Task: estimate the ML-r²SCAN+rVV10 result for YbFe3CuI9 (P21212, #18).
Answer: elastic shear modulus 8 GPa

Task: estimate the ML-r2SCAN meta-GGA result for Na8CeZr3Te4O24 (R-3, #148) (remark: without LO-TO splitting).
Answer: highest-frequency Γ mode without LO–TO splitting 813 cm⁻¹

Task: estimate the ML-HSE06 hybrid DFT result for La6CuTe2 (P-62m).
Answer: estimated electronic band gap 0.0 eV

Task: estimate the ML-r2SCAN meta-GGA result for amorphous As78Al22 oxynitride with 13% N (remark: a learned potential made the glass).
Answer: formation energy per atom (ΔE_f) -1.9 eV atom⁻¹

Q: What does ML-r2SCAN meta-GGA give for W26S53 (Pm, #6)?
A: The ε_∞ (r2SCAN) is 10.

Q: What does ML-r2SCAN meta-GGA give for Ba4Al6MoO16 (I-4m2, #119)?
A: The hole eff. mass is 4 m_0.

Q: What does ML-r²SCAN+rVV10 with HSE06 band edges give for Pt(111) on LiCl(001) (rock salt structure)?
A: The Schottky barrier Φ_n is 4.8 eV.

Task: estimate the ML-r²SCAN+rVV10 result for the zinc-blende boron antimonide (110) surface.
Answer: E_vac − E_VBM 4.9 eV